## a-As8Sb92
ML-r2SCAN+rVV10 results
remark: a learned potential made the glass
formation energy: 0.11 eV per atom

## amorphous C61Zr39 at 2.352 g/cm³
ML-r2SCAN+rVV10 results
remark: a learned potential made the glass
formation energy: -0.24 eV per atom

## a-Ga25S75 (at.%)
ML-r2SCAN+rVV10 results
remark: a learned potential made the glass
formation energy: -0.32 eV per atom

## a-(TeO2)0.696(TiO2)0.199(P2O5)0.066(Bi2O3)0.039
ML-r2SCAN+rVV10 results
remark: a learned potential made the glass
formation energy: -1.67 eV per atom

## amorphous Ti40Ta40La20 oxide
ML-r2SCAN+rVV10 results
remark: a learned potential made the glass
formation energy: -3.31 eV per atom

## amorphous Ge20Te49S31
ML-r2SCAN+rVV10 results
remark: a learned potential made the glass
formation energy: -0.07 eV per atom

## amorphous Si45B21Al19Ge15 oxide
ML-r2SCAN+rVV10 results
remark: a learned potential made the glass
formation energy: -2.70 eV per atom

## a-Bi9Si59C32 (density 2.719 g/cm³)
ML-r2SCAN+rVV10 results
remark: a learned potential made the glass
formation energy: 0.22 eV per atom

## a-(In2O3)0.515(ZnO)0.364(SnO2)0.121
ML-r2SCAN+rVV10 results
remark: a learned potential made the glass
formation energy: -1.72 eV per atom

## amorphous Sr58Hf37Sc5 oxide
ML-r2SCAN+rVV10 results
remark: a learned potential made the glass
formation energy: -3.44 eV per atom

## amorphous Si80Zr14Mo6 oxide
ML-r2SCAN+rVV10 results
remark: a learned potential made the glass
formation energy: -3.01 eV per atom

## a-Ag4Sb30Te15Se51
ML-r2SCAN+rVV10 results
remark: a learned potential made the glass
formation energy: -0.10 eV per atom

## Co64Ta23P13 amorphous alloy
ML-DFT-r2SCAN results
remark: a learned potential made the glass
formation energy: -0.15 eV per atom

## a-(SiO2)0.753(ZnO)0.216(Ga2O3)0.031
ML-r2SCAN+rVV10 results
remark: a learned potential made the glass
formation energy: -2.68 eV per atom

## a-As11Sb24P11Se54
ML-r2SCAN+rVV10 results
remark: a learned potential made the glass
formation energy: -0.09 eV per atom

## a-(TeO2)0.64(ZrO2)0.28(GeO2)0.08
ML-r2SCAN+rVV10 results
remark: a learned potential made the glass
formation energy: -1.86 eV per atom

## a-(Al2O3)0.835(TiO2)0.165
ML-r2SCAN+rVV10 results
remark: a learned potential made the glass
formation energy: -3.23 eV per atom

## a-Ge36Sb17Se47
ML-r2SCAN+rVV10 results
remark: a learned potential made the glass
formation energy: -0.10 eV per atom

## amorphous Sn35In29Al27W9 oxide
ML-r2SCAN+rVV10 results
remark: a learned potential made the glass
formation energy: -2.17 eV per atom

## a-As5Se26S69
ML-r2SCAN+rVV10 results
remark: a learned potential made the glass
formation energy: 0.08 eV per atom

## a-Si0.81Zr0.19O1.581N0.279
ML-r2SCAN+rVV10 results
remark: a learned potential made the glass
formation energy: -2.74 eV per atom

## amorphous Al50Si44La6 oxynitride with 20% N
ML-r2SCAN+rVV10 results
remark: a learned potential made the glass
formation energy: -2.71 eV per atom

## a-(MgO)0.486(SiO2)0.358(Sc2O3)0.156
ML-r2SCAN+rVV10 results
remark: a learned potential made the glass
formation energy: -3.21 eV per atom

## a-Mg40In7Te53
ML-r2SCAN+rVV10 results
remark: a learned potential made the glass
formation energy: -0.75 eV per atom

## amorphous Sb19Ge13Te68
ML-r2SCAN+rVV10 results
remark: a learned potential made the glass
formation energy: 0.04 eV per atom

## a-(B2O3)0.709(SiO2)0.291
ML-r2SCAN+rVV10 results
remark: a learned potential made the glass
formation energy: -2.62 eV per atom

## Ga32W28P40 amorphous alloy
ML-r2SCAN+rVV10 results
remark: a learned potential made the glass
formation energy: -0.08 eV per atom

## a-La0.91Y0.09O0.571N0.619
ML-r2SCAN+rVV10 results
remark: a learned potential made the glass
formation energy: -2.41 eV per atom

## a-(Ta2O5)0.6(HfO2)0.256(GeO2)0.144
ML-r2SCAN+rVV10 results
remark: a learned potential made the glass
formation energy: -3.02 eV per atom

## a-(TiO2)0.824(P2O5)0.176
ML-r2SCAN+rVV10 results
remark: a learned potential made the glass
formation energy: -3.02 eV per atom

## a-(Y2O3)0.379(GeO2)0.359(ZrO2)0.262
ML-r2SCAN+rVV10 results
remark: a learned potential made the glass
formation energy: -3.27 eV per atom

## amorphous Sb23Sn25Ag19Te33
ML-r2SCAN+rVV10 results
remark: a learned potential made the glass
formation energy: 0.01 eV per atom